Estimated by a model fitted to DFT

Formula  Functional  Remark  Result
P63/mmc Nb2AlC(10-10) on Pm-3m TmIn3(100)  ML-r2SCAN+rVV10  -  work of separation (WoS) 2.02 J m-2
interface between Ce (111) and baddeleyite-structured ZrO<sub>2</sub> (−111)  ML-r2SCAN+rVV10  this method failed a lab check: a work of adhesion's change between two substrates  interfacial cleavage energy 1.8 J m-2
Pa-3 RuSe<sub>2</sub> (100) covered by Fm-3m Fe<sub>3</sub>Al (100)  ML-r2SCAN+rVV10  this method failed a lab check: work of separation  work of separation (WoS) 2.7 J m-2
I4/mcm W<sub>2</sub>B (211) covered by Cmcm ZrSi (010)  ML-r2SCAN+rVV10  -  work of separation (WoS) 4.08 J m-2
P-6m2 NbN(10-10) on Fd-3m Ge(100)  ML-r2SCAN+rVV10  this method failed a lab check: work of separation  work of separation (WoS) 1.58 J m-2
Pm-3m Ti<sub>3</sub>InN (100) covered by Cmcm Zr<sub>3</sub>AlN (021)  ML-r2SCAN+rVV10  -  work of separation (WoS) 3.6 J m-2
P-3m1 SnS<sub>2</sub> (0001) covered by C2/m CoGe (100)  ML-r2SCAN+rVV10  this method failed a lab check: work of separation  work of separation (WoS) 0.93 J m-2
Fd-3m C (110) covered by I4<sub>1</sub>/a CaZnF<sub>4</sub> (001)  ML-r2SCAN+rVV10  -  work of separation (WoS) 0.34 J m-2
P4<sub>1</sub>32 Nb<sub>3</sub>Al<sub>2</sub>C (100) covered by Im-3m Ta (100)  ML-r2SCAN+rVV10  -  work of separation (WoS) 4.6 J m-2
Cmcm V<sub>2</sub>B<sub>3</sub> (010) covered by P3<sub>1</sub>21 IrGe<sub>4</sub> (10-11)  ML-r2SCAN+rVV10  -  work of separation (WoS) 3.77 J m-2
Pnma IrGe(001) on P4mm PbTiO3(100)  ML-r2SCAN+rVV10  this method failed a lab check: work of separation  work of separation (WoS) 1.09 J m-2
I4/mcm CuAl<sub>2</sub> (101) covered by Fm-3m Al (111)  ML-r2SCAN+rVV10  -  work of separation (WoS) 2.05 J m-2
R-3 NiTiO<sub>3</sub> (0001) covered by Fm-3m Li<sub>2</sub>O (111)  ML-r2SCAN+rVV10  -  work of separation (WoS) 1.68 J m-2
P4/mmm TaRu(111) on Cmcm ZrSi2(010)  ML-r2SCAN+rVV10  -  work of separation (WoS) 4.94 J m-2
P-31m SrSb<sub>2</sub>O<sub>6</sub> (11-20) covered by C2/m NbSb<sub>2</sub> (10-1)  ML-r2SCAN+rVV10  this method failed a lab check: work of separation  work of separation (WoS) 0.75 J m-2
P6<sub>3</sub>/mmc CuS (0001) covered by Fm-3m ScSe (100)  ML-r2SCAN+rVV10  -  work of separation (WoS) 1.88 J m-2
P63/mmc Ru(10-10) on P63/mmc ZrNi3(10-11)  ML-r2SCAN+rVV10  -  work of separation (WoS) 5.13 J m-2
R-3m RbDyO<sub>2</sub> (0001) covered by P4/mmm Sr<sub>2</sub>Nb<sub>5</sub>O<sub>9</sub> (001)  ML-r2SCAN+rVV10  this method failed a lab check: work of separation  work of separation (WoS) 0.39 J m-2
R-3m SmSI (0001) covered by Fm-3m Li<sub>2</sub>Te (111)  ML-r2SCAN+rVV10  -  work of separation (WoS) 0.32 J m-2
Pm-3m SrTiO<sub>3</sub> (110) covered by P-4m2 HgCdTe<sub>2</sub> (100) [zincblende (110)]  ML-r2SCAN+rVV10  -  work of separation (WoS) 0.41 J m-2
P-31c Ti<sub>6</sub>O (0001) covered by Im-3m V (111)  ML-r2SCAN+rVV10  -  work of separation (WoS) 4.38 J m-2
Pnma HfSi (001) covered by Fm-3m Ir<sub>2</sub>P (100)  ML-r2SCAN+rVV10  -  work of separation (WoS) 5.11 J m-2
P4/mbm V<sub>3</sub>B<sub>2</sub> (110) covered by P6<sub>3</sub>/mmc Ti<sub>2</sub>AlN (0001)  ML-r2SCAN+rVV10  -  work of separation (WoS) 5.61 J m-2
P63/m Ti3Se4(10-10) on P213 PtAl(110)  ML-r2SCAN+rVV10  -  work of separation (WoS) 1.88 J m-2
Pn-3m SiC<sub>2</sub>N<sub>4</sub> (110) covered by P6<sub>3</sub>/mcm Hf<sub>5</sub>Al<sub>3</sub>N (10-10)  ML-r2SCAN+rVV10  this method failed a lab check: work of separation  work of separation (WoS) 0.67 J m-2
Cmcm Hf3AlN(001) on Pnma SrZnO2(100)  ML-r2SCAN+rVV10  this method failed a lab check: work of separation  work of separation (WoS) 2.57 J m-2
P6<sub>3</sub>/mmc K<sub>3</sub>Bi (0001) covered by P4/mmm CoPt (101)  ML-r2SCAN+rVV10  this method failed a lab check: work of separation  work of separation (WoS) 1.1 J m-2
I41/a CaMoO4(101) on I41/a SrMoO4(101)  ML-r2SCAN+rVV10  -  work of separation (WoS) 1.2 J m-2
interface between Pt<sub>3</sub>Sn (111) and SnO (001)  ML-r2SCAN+rVV10  this method failed a lab check: a work of adhesion's change between two substrates  interfacial cleavage energy 1.5 J m-2
P6<sub>3</sub>mc GaN (10-10) covered by R-3m RbTbSe<sub>2</sub> (10-11)  ML-r2SCAN+rVV10  -  work of separation (WoS) 0.6 J m-2
Fm-3m Ni (111) covered by I4/mmm VNi<sub>3</sub> (101)  ML-r2SCAN+rVV10  -  work of separation (WoS) 4.99 J m-2
R-3c Ni<sub>3</sub>C (11-23) covered by Pnnm Pd<sub>2</sub>B (101)  ML-r2SCAN+rVV10  -  work of separation (WoS) 3.68 J m-2